According to ML-r2SCAN meta-GGA, Ni9NbPt2 [P4/mmm] has a log moment slope with log volume of 1.7.